A fitted model's guesses for materials that may not exist:

According to ML-DFT (r2SCAN), LaZr2 (space group Cmcm) has an interband ε2 (0.75 eV) of 71.
According to ML-r2SCAN+U, LiIn2MoF6 (space group P21/c) has an estimated band gap with spin-orbit coupling of 2.5 eV.
According to ML-r2SCAN+U, ZrSeO4 (space group C2/m) (at 300 K) has a median speed (heat carriers) of 2.7 km/s.
According to ML-DFT (r2SCAN), In5Fe2 (space group Cmmm) has a cohesive energy of 2.9 eV/atom.
According to ML-DFT (r2SCAN), TlBe2O2 (space group I4/mmm) has an absorption of a small sphere in water (400 to 700 nm) of 19 μm²/μm³.
At the ML-r2SCAN+rVV10 level, Ba3Te2S (space group Cc) shows a zero point energy of 18 meV/atom.
At the ML-r2SCAN+rVV10 shifted to the HSE06 gap level, KTl2BiCl6 (space group R3) shows a Abbe number of 21.
According to ML-r2SCAN+rVV10, MgV2Ge3S9 (space group P-3m1) has a cohesive energy with spin-orbit coupling of 4.2 eV/atom.